Estimates, from a fitted model

Columns: ML-estimated total thermal conductivity [W m⁻¹ K⁻¹]; ML-estimated formation enthalpy [eV/atom]; ML-estimated incompressibility [GPa]; ML-estimated hardness [GPa]
BaGeS3 is 1.1 -1.37 30.0 2.16
LiScSiH2O5 is 3.0 -2.66 70 5.4
CuGdSeBr2 is 0.9 -1.52 33.4 1.47
Sr4ErB3O10 (space group Cm) is 1.6 -3.26 84 5.8
K7Gd3PbO10 is 1.7 -2.34 61 2.64
Hg4Ge3Se is 7.9 -0.03 45.4 1.26
CrSrTe3 is 1.3 -0.91 41.1 1.93
Ag0.15Te0.85 is 8 -0.03 32.3 0.91
TbScS3 is 1.5 -2.28 84 3.49
AgSe8Tb5 is 1.1 -1.86 66 3.00
IrNiGe is 4.9 -0.30 222 5.8
Pr3NbO7 (space group #225) is 0.9 -3.53 122 7.2
TbHoO3 (space group #62) is 2.1 -3.88 156 7.4
YbCd2As2 is 2.6 -0.66 59 2.93
MnAs3 is 4.2 -0.18 66 4.35
CaNbIn is 11 -0.24 65 3.05
Hf3Co3Sb4 is 4.7 -0.62 131 8.4
SrBi4Se6S is 0.65 -0.64 44.0 1.01
BaSbCu is 2.6 -0.75 49.1 2.64
TaI5 is 0.69 -0.47 11.2 0.88
Ca4TmSc3O10 is 2.1 -3.66 131 8.7
Sc4GeSe4 is 2.0 -1.67 66 4.27
LiLaCdAs2 (space group #164) is 2.8 -1.00 58 3.62
CoGaSeO is 5.4 -1.03 58 4.39